Estimates, from a fitted model

ML-estimated smallest direct gap [electronvolts]
As$_{2}$Cs$_{2}$Ge 1.6
RhSnTa intermetallic 2.2
CuTaW$_{2}$O$_{8}$ (copper tantalum tungsten oxide) 1.4
CrN2 1.3
Ba$_{1.9}$Sr$_{0.1}$GeSe$_{2}$S$_{2}$ 2.8
Cs2AgBiBr3.81Cl2.19 2.9
Rb$_{1.95}$TeN$_{0.05}$H$_{0.48}$Cl$_{6}$ 3.5
Al0.1Sc0.9N (P63mc) 2.1
AlBN2 6.4
CaTmO3 5.3
SmCu3O4 (P-43m) 1.6
CdRhSI3 1.8
Cd$_{0.98}$Mn$_{0.02}$O (cadmium manganese oxide) 2.1
TaIrPb intermetallic 2.0
SrSe$_{3}$ (strontium selenide) 1.6
InH$_{9}$SbI$_{3}$C$_{3}$ 3.2
AgAlGeO$_{4}$ 3.9
Ge$_{0.16}$Sn$_{0.84}$Se 0.9